Estimates for ideal, clean interfaces

With estimated r2SCAN+rVV10, we obtain for CuAl2 (101) (I4/mcm)/YMg (100) (Pm-3m) an ideal work of separation of 2.64 J/m2.
With estimated r2SCAN+rVV10, we obtain for ZrO2 (001) (P42/nmc)/AgTaF6 (001) (P42/mcm) an ideal work of separation of 0.74 J/m2.
With estimated r2SCAN+rVV10, we obtain for Fm-3m Ag(100) on F-43m TaRuSb(110) (remark: this method failed a lab check: work of separation) an ideal work of separation of 2.3 J/m2.
Calculations on Hf5Ge3 (10-10) (P63/mcm)/Pd (111) (Fm-3m) with estimated r2SCAN+rVV10 yield an ideal work of separation of 5.08 J/m2.